La2W3O12 (C2/c) was studied in ML-r2SCAN shifted to the HSE06 gap, where its photon energy hν at the 1 per micron onset of direct absorption equals 5.6 eV.

Within ML-r2SCAN with spin–orbit coupling, LiInHfSe2S (Cmcm, No. 63) is found to have a SOC-induced conduction-band spin splitting of 0 meV.